Rough figures, taken from calculations and perturbed at random

Crystal, Space group, System, Theory, Remark, Result
baddeleyite (zirconia), -, complex formed by substitutional Si on the Zr site and substitutional Sr on the Zr site, approximate HSE06, the host may rearrange around Si_Zr–Sr_Zr(0), transition level (0/2−) above E_v 0.85 eV
germanium, -, complex formed by a substitutional S atom and a Ge vacancy, approximate HSE06, -, double acceptor level (1−/2−) above E_v 0.78 eV
ordered Hf0.5Zr0.5O2, "Pc, No. 7", "complex formed by substitutional Al on the Zr site and substitutional W on the Hf site, an ordered alloy", approximate HSE06, -, association energy for Al(Zr)[0] + W(Hf)[2+] → (Al(Zr)–W(Hf))[2+] (> 0 is attractive) 0.38 eV
carbon, "Fd-3m, No. 227", complex formed by a substitutional Mg atom and the C self-interstitial, approximate HSE06, Mg_C–C_i(+1) has rearranged away from the named sites, association energy for Mg(C)[1+] + C(i)[0] → (Mg(C)–C(i))[1+] (> 0 is attractive) 6.46 eV
monoclinic hafnium oxide, "P21/c, No. 14", complex formed by substitutional Si on the Hf site and the O self-interstitial, approximate HSE06, -, transition level (0/2−) above E_v 2.93 eV
sinoite (disilicon dinitride oxide), -, complex formed by a N antisite on the O site and an O antisite on the N site, approximate HSE06, -, association energy for N(O)[0] + O(N)[1+] → (N(O)–O(N))[1+] (> 0 is attractive) 0.29 eV
gallium nitride, -, "migration of the Sc(Ga)–V(Ga) pair, q=-3", approximate r²SCAN, -, migration barrier within the (0 0 1) plane 2.2 eV
aluminum nitride, -, complex formed by substitutional Ga on the Al site and a vacancy on the Al sublattice, approximate HSE06, Ga_Al–v_Al can rearrange into a lower defect; v_Al can rearrange into a lower defect, association energy for neutral pair from neutral constituents (> 0 is attractive) 0.2 eV
tungstenite (tungsten disulfide), "P63/mmc, No. 194", complex formed by a vacancy on the S sublattice and a vacancy on the S sublattice, approximate HSE06, -, acceptor level (0/1−) above E_v 0.86 eV
4H-silicon carbide, -, complex formed by substitutional Al on the Si site and substitutional B on the Si site, approximate HSE06, -, association energy for Fermi level at the conduction band minimum (> 0 is attractive) -0.7 eV
gallium antimonide, -, complex formed by a vacancy on the Sb sublattice and the H interstitial, approximate HSE06, v_Sb–H_i(-1) can rearrange into a lower defect; v_Sb–H_i can rearrange into a lower defect, acceptor level (0/1−) above E_v 0.96 eV
MgO, Fm-3m, Ga on Mg's site next to Ga on Mg's site, approximate HSE06, -, association energy for neutral pair from neutral constituents (> 0 is attractive) 1.26 eV
h-boron nitride, -, complex formed by a N antisite on the B site and the H interstitial, approximate HSE06, some electrons of N_B–H_i(-3) may be the host's own; N_B–H_i(-3) may not be converged; the host may rearrange around N_B(-1), association energy for N(B)[1−] + H(i)[1−] + e⁻ → (N(B)–H(i))[3−] (> 0 is attractive) 2.22 eV
indium phosphide, -, "migration of the Se(P)–V(P) pair, q=0", approximate r²SCAN, -, migration energy (E_m) for three-dimensional transport 2.11 eV
rutile tin dioxide, -, complex formed by substitutional N on the O site and substitutional Nb on the Sn site, approximate HSE06, -, association energy for N(O)[1−] + Nb(Sn)[1+] → (N(O)–Nb(Sn))[0] (> 0 is attractive) 1.29 eV
cadmium telluride, -, complex formed by substitutional Ga on the Cd site and a vacancy on the Te sublattice, approximate HSE06, -, association energy for Ga(Cd)[1+] + V(Te)[0] → (Ga(Cd)–V(Te))[1+] (> 0 is attractive) 0.41 eV